Mn2Ni3Mg8O13 (space group P-1) / ML-HSE06 / optical reflectivity at photon energies below E_g: 0.095